Estimates, from a fitted model

For each compound: ML-estimated mean atomic volume [Å³]; ML-estimated formation enthalpy [eV per atom]
AmS2 = 20.9 -1.87
U<sub>3</sub>Tl<sub>2</sub>Br<sub>4</sub>O<sub>20</sub> = 17.22 -1.50